# Values estimated by a neural network for real and hypothetical materials

With ML-DFT-r2SCAN, we obtain for IrAs₃O₉ in P1̄, no. 2 an effective mass of a hole (m*_h) of 4.5 m_0. Calculations on Ti4InGe in C2/c with ML-DFT-r2SCAN yield an estimated energy band gap of 0.00 eV.